{"compound": "a-C43Zr57 (density 2.487 g/cm³)", "method": "ML-r2SCAN+rVV10", "remark": "a learned potential made the glass", "ΔE_f [eV/atom]": -0.37}
{"compound": "a-Pb0.63Zr0.37O1.37", "method": "ML-r2SCAN+rVV10", "remark": "a learned potential made the glass", "ΔE_f [eV/atom]": -2.31}
{"compound": "Fe66Nb28P6 metallic glass", "method": "ML-r²SCAN", "remark": "a learned potential made the glass", "ΔE_f [eV/atom]": 0.04}
{"compound": "amorphous La67Si33 oxide", "method": "ML-r2SCAN+rVV10", "remark": "a learned potential made the glass", "ΔE_f [eV/atom]": -3.55}
{"compound": "a-Si0.55Al0.32Y0.13O1.775", "method": "ML-r2SCAN+rVV10", "remark": "a learned potential made the glass", "ΔE_f [eV/atom]": -3.15}
{"compound": "amorphous Na36In3Se61", "method": "ML-r2SCAN+rVV10", "remark": "a learned potential made the glass", "ΔE_f [eV/atom]": -0.50}
{"compound": "amorphous Si57In20Ga13Sn10 oxide", "method": "ML-r2SCAN+rVV10", "remark": "a learned potential made the glass", "ΔE_f [eV/atom]": -2.47}
{"compound": "a-Al0.58Ba0.33Ti0.09O1.38", "method": "ML-r2SCAN+rVV10", "remark": "a learned potential made the glass", "ΔE_f [eV/atom]": -3.25}
{"compound": "a-B0.83Y0.09Al0.08O1.5", "method": "ML-r2SCAN+rVV10", "remark": "a learned potential made the glass", "ΔE_f [eV/atom]": -2.73}
{"compound": "a-Zn0.72In0.28O1.14", "method": "ML-r2SCAN+rVV10", "remark": "a learned potential made the glass", "ΔE_f [eV/atom]": -1.60}
{"compound": "a-Ag15As15Sb28Se42", "method": "ML-r2SCAN+rVV10", "remark": "a learned potential made the glass", "ΔE_f [eV/atom]": -0.06}
{"compound": "a-Al0.48Y0.39Si0.13O1.565", "method": "ML-r2SCAN+rVV10", "remark": "a learned potential made the glass", "ΔE_f [eV/atom]": -3.46}
{"compound": "a-Hf0.6Ta0.29La0.11O2.09", "method": "ML-r2SCAN+rVV10", "remark": "a learned potential made the glass", "ΔE_f [eV/atom]": -3.54}
{"compound": "amorphous Ga17Sn7Te65Se11", "method": "ML-r2SCAN+rVV10", "remark": "a learned potential made the glass", "ΔE_f [eV/atom]": -0.15}
{"compound": "amorphous Ge10Te44S46", "method": "ML-r2SCAN+rVV10", "remark": "a learned potential made the glass", "ΔE_f [eV/atom]": 0.00}
{"compound": "amorphous C68H24Si8 at 1.927 g/cm³", "method": "ML-r2SCAN+rVV10", "remark": "a learned potential made the glass", "ΔE_f [eV/atom]": 0.31}
{"compound": "a-Al0.68Mg0.32O1.34", "method": "ML-r2SCAN+rVV10", "remark": "a learned potential made the glass", "ΔE_f [eV/atom]": -3.15}
{"compound": "a-Zr0.66Si0.34O2", "method": "ML-r2SCAN+rVV10", "remark": "a learned potential made the glass", "ΔE_f [eV/atom]": -3.40}
{"compound": "amorphous Si47B26Mg14Al13 oxide", "method": "ML-r2SCAN+rVV10", "remark": "a learned potential made the glass", "ΔE_f [eV/atom]": -2.88}
{"compound": "a-Zn0.51W0.24Ge0.18In0.07O1.695", "method": "ML-r2SCAN+rVV10", "remark": "a learned potential made the glass", "ΔE_f [eV/atom]": -1.87}
{"compound": "amorphous Te41Ge13Se46", "method": "ML-r2SCAN+rVV10", "remark": "a learned potential made the glass", "ΔE_f [eV/atom]": -0.02}
{"compound": "amorphous As58Ga42 oxide", "method": "ML-r2SCAN+rVV10", "remark": "a learned potential made the glass", "ΔE_f [eV/atom]": -1.75}
{"compound": "amorphous Ge63B12Ti10Mo15", "method": "ML-r²SCAN", "remark": "a learned potential made the glass", "ΔE_f [eV/atom]": 0.13}
{"compound": "a-Al8Ge47Sb22Te23", "method": "ML-r2SCAN+rVV10", "remark": "a learned potential made the glass", "ΔE_f [eV/atom]": 0.04}